Estimates for ideal, clean interfaces

{"compound": "Pnma IrSi(011) on C2/c Ta2O5(100)", "method": "ML-predicted r²SCAN+rVV10", "remark": "this method failed a lab check: work of separation", "ideal work of separation [J/m^2]": 1.27}
{"compound": "cubic Ir(100) on top of tetragonal La₂Pd₂O₅(100)", "method": "ML-predicted r²SCAN+rVV10", "remark": "this method failed a lab check: work of separation", "ideal work of separation [J/m^2]": 1.7}
{"compound": "monoclinic Ta₂O₅(110) on top of trigonal La₂O₃(0001)", "method": "ML-predicted r²SCAN+rVV10", "ideal work of separation [J/m^2]": 1.51}
{"compound": "pyrite CuS₂(110) on top of monoclinic Gd₃BiO₃(100)", "method": "ML-predicted r²SCAN+rVV10", "remark": "this method failed a lab check: work of separation", "ideal work of separation [J/m^2]": 1.87}
{"compound": "SiC(110) [F4̄3m] on top of rhombohedral NiCl₂(0001)", "method": "ML-predicted r²SCAN+rVV10", "ideal work of separation [J/m^2]": 0.37}
{"compound": "P63/mmc Ru(0001) on Pm-3m Ca3PN(100)", "method": "ML-predicted r²SCAN+rVV10", "remark": "this method failed a lab check: work of separation", "ideal work of separation [J/m^2]": 2.02}
{"compound": "cubic LaRh₂(111) on top of trigonal SiO₂(011̄1)", "method": "ML-predicted r²SCAN+rVV10", "remark": "this method failed a lab check: work of separation", "ideal work of separation [J/m^2]": 2.24}
{"compound": "AgMg(110) coating on LiTaO₃(112̄0) (lithium niobate structure)", "method": "ML-predicted r²SCAN+rVV10", "remark": "this method failed a lab check: a work of adhesion's change between two substrates", "ideal work of separation [J/m^2]": 1.33}
{"compound": "tetragonal Ni₃P(101) on top of trigonal BaMg₂Bi₂(0001)", "method": "ML-predicted r²SCAN+rVV10", "remark": "this method failed a lab check: work of separation", "ideal work of separation [J/m^2]": 1.69}
{"compound": "fcc Cu(100) on top of MAX-phase Ti₂GaN(0001)", "method": "ML-predicted r²SCAN+rVV10", "ideal work of separation [J/m^2]": 4.53}
{"compound": "trigonal BaMg₂Bi₂(0001) on top of orthorhombic CaCl₂(100)", "method": "ML-predicted r²SCAN+rVV10", "ideal work of separation [J/m^2]": 0.38}
{"compound": "β-TeO₃(0001) on top of rhombohedral NaNO₃(0001)", "method": "ML-predicted r²SCAN+rVV10", "ideal work of separation [J/m^2]": 0.64}